Estimates for ideal, clean interfaces

Calculations on SrBi2O4(100)/AgAlO2(10-10) with surrogate r2SCAN+rVV10 yield a work of separation of 0.39 J m-2.
Calculations on Cd(10-10)/Y3Ge4(001) with surrogate r2SCAN+rVV10 yield a work of separation of 1.62 J m-2.
With surrogate r2SCAN+rVV10, we obtain for NdGa2(10-12)/Sn(110) a work of separation of 1.89 J m-2.
With surrogate r2SCAN+rVV10, we obtain for the interface between Ce(001) and PbO(001) (remark: this method failed a lab check: a work of adhesion's change between two substrates) a work of separation of 0.69 J m-2.